Estimated by a model fitted to DFT

| Compound | Space group | Case | Method | Result |
|---|---|---|---|---|
| 3C-silicon carbide | - | F_i-Li_i pair | ML-estimated HSE | Eb (neutral pair from neutral constituents, positive = bound) 3.17 eV |
| HfZrO4 | Pc | Li on Hf's site next to interstitial Mn, an ordered alloy | ML-estimated HSE | Eb (Li_Hf^{3-} + Mn_i^{0} ⇌ (Li_Hf-Mn_i)^{3-}, positive = bound) 0.77 eV |